Within ML-r²SCAN, NiGeTe (No. 14) is found to have a states at the Fermi level of 0.25 per eV per atom.

Sr4MgIn2 (R-3m) was studied in ML-r²SCAN, where its states at the Fermi level equals 0.8 per eV per atom.